compound & symmetry & case & theory & ionization energy [eV] \\
\hline
NaBrS4 & P212121 & (001) surface, from the bulk band edges & ML-r²SCAN+rVV10 & 5.89 \\
Sr3Al2As4 & Pnnm & (100) surface, from the bulk band edges & ML-r²SCAN+rVV10 & 3.38 \\
Na1 Ni1 O4 V1 (100) & No. 91 & from the bulk band edges & ML-r²SCAN & 6.41 \\
Bi2 Cs2 In1 Na1 (010) & No. 72 & from the bulk band edges & ML-r²SCAN & 2.08 \\